Estimated by a model fitted to DFT

## wurtzite GaN, Cl_N-P_Ga complex
estimated HSE06 results
remark: shallow levels aren't counted
transition level above valence band (+2/0): 3.02 eV

## α-Al2O3 [R-3c], 1NN complex of the Ge_Al substitutional defect with Br at a site normally held by O
ML-estimated HSE06 results
remark: shallow levels aren't counted
position of the +2/0 level above the VBM: 4.91 eV